However they are worded, all statements below give machine-learned estimates of the named method's results, not calculations or measurements. Some random noise has been added.

For the Ca/SiGe(110) interface with Sb on the Si sublattice (remark: an idealized interface), we find the ML-estimated r2SCAN segregation energy (best interface site versus semiconductor bulk, negative values favour pile-up) to be -1.53 eV.
Q: What is the ML-estimated r2SCAN segregation energy (negative when the best interface site is more stable than a site inside the semiconductor) for one W atom in an interstitial position at the interface of LaSi2 on Ge(001) (remark: an idealized interface)? A: -2.6 eV.
Next is interstitial vanadium at the interface of Si(001) with an overlayer of Hf (hcp) (remark: an idealized interface), where ML-estimated r2SCAN puts the segregation energy (best interface site versus semiconductor bulk, negative values favour pile-up) at about -1.9 eV.
ML-estimated r2SCAN | N on the Si sublattice at the plane of contact between Pt5Ga3 and Si(001) (remark: an idealized interface) | segregation energy per atom (most stable interface position minus a position inside the semiconductor) | about -2.7 eV
For a substitutional Se atom at the Ge(110) face beneath a layer of ZrPt3 (relaxed from COD 1522858) (remark: an idealized interface), ML-estimated r2SCAN gives the best-site segregation energy as -2.1 eV.
Applied to an extra Sc atom between lattice sites at the SiGe(001) face beneath a layer of amorphous La0.9Ga0.1O1.5 (remark: an idealized interface; a learned potential made the glass), ML-estimated r2SCAN gives the dopant segregation energy (best interface site relative to the semiconductor interior, negative if the interface is preferred) as about -5.4 eV.
For a system consisting of an interface between YCu2 and Si(111) containing N occupying one Si site (remark: an idealized interface), the ML-estimated r2SCAN segregation energy is -2.4 eV.
For the interfacial segregation energy for an interface between Gd3Si5 and Ge(111) containing substitutional N on the Ge site (remark: an idealized interface), the ML-estimated r2SCAN value is -2.10 eV.
If ML-estimated r2SCAN is used for the Rh2Si/Si(111) interface with an interstitial Ru atom (remark: an idealized interface), the resulting segregation energy (minimum dopant energy over interface sites minus its energy within the semiconductor) is -2.2 eV.
For reference, the ML-estimated r2SCAN minimum segregation energy (interface minus semiconductor interior, at the most favourable site) for an interstitial Na atom located at the Si(111)/PdTe boundary (remark: an idealized interface) is -2.9 eV.
